A machine-learned model estimated all of the following values to approximate the stated functional; they are not calculations or measurements. Some random noise has been added.

For a C_i-P_N pair in wurtzite gallium nitride, the association energy (energy released on pairing) for neutral defects expected from estimated HSE06 is 0.6 eV.
[estimated HSE06] The E_bind (neutral defects, positive means attraction) for the Re-Co pair (Re_Ge–Co_Ge) in zinc blende GeSi (compositionally ordered alloy) is 0.40 eV.
Estimated HSE06 puts the stepwise interstitial binding energy for Cl at an interstitial site trapped by the vacancy-dopant cluster Se3V in diamond-cubic Ge (Fd-3m) (remark: all defects neutral) at about 2.76 eV.
With exchange and correlation described by estimated r2SCAN, the bulk-to-interface segregation energy for substitutional Te at an interface site in the NiGa/Si(001) stack (remark: an idealized interface) is -1.35 eV.
As for the AgMg(110)/IrO<sub>2</sub>(100) (rutile type) interface with 8.3e14 atoms/cm² of N (remark: this method has passed no lab check, and failed one on pairs that react), the relaxed separation work (lower of the values for leaving the impurity on the film or on the substrate) with estimated r²SCAN+rVV10 comes out at 2.9 J m-2.
Our estimated r2SCAN estimate of the solute segregation energy (energy with the dopant at its preferred interface site less that with it in the semiconductor) for As occupying one Ge site in the interfacial region of CoSi/Ge(111) (remark: an idealized interface) is -0.84 eV.
Within estimated r²SCAN+rVV10, the interfacial work of separation (both surfaces relaxed, impurity retained by the one that binds it more strongly) for Pd(001) on O-ended PtCoO<sub>2</sub>(0001) (delafossite type) with 12.2 atoms of N per square nanometre trapped beneath the film (remark: this method has passed no lab check, and failed one on pairs that react) comes to about 0.5 J m-2.
The short answer is that the estimated HSE06 Eb for neutral defects (energy released on pairing) for Cu on Ge's site next to interstitial vanadium in zinc-blende SiGe (F-43m, an ordered alloy) is 2.17 eV.
What does estimated r²SCAN+rVV10 give for the work of separation (relaxed separated slabs minus the joined interface, per unit area, with the impurity on its preferred side) of the interface between Pd(111) and ZnO(11-20) (wurtzite type) containing 13.8 Cl atoms per square nanometre (remark: this method failed a lab check: a work of adhesion's change between two substrates)? 0.7 J m-2.
The relaxed separation work for TaN-ended Ta<sub>2</sub>N(11-21) (ε-Fe2N type) covered first with a sheet density of 7.8e14 B atoms per cm² and then with Ag(111) (remark: this method has passed no lab check, and failed one on pairs that react), according to estimated r²SCAN+rVV10, is 2.1 J m-2.
For a system consisting of Se on O's site next to interstitial Zr in bixbyite In2O3 (Ia-3), the estimated HSE06 pairing energy (neutral defects, energy cost of separating the pair) is -0.1 eV.
System: the LaGe (relaxed from COD 7222537)/Si(110) interface with the C interstitial (remark: an idealized interface); functional: estimated r2SCAN; interface segregation energy (lowest-energy interface site minus semiconductor bulk site): about -2.5 eV.
For reference, the estimated r2SCAN segregation energy (best interface site versus semiconductor bulk, negative values favour pile-up) for the Sb_Si substitutional defect located at the Si(111)/Yb boundary (remark: an idealized interface) is -0.85 eV.
The estimated HSE06 data give the Eb for neutral pair from neutral constituents (energy released on pairing) for Ge on Zn's site next to interstitial Mn in zinc-blende ZnS (F-43m) as about 1.9 eV.
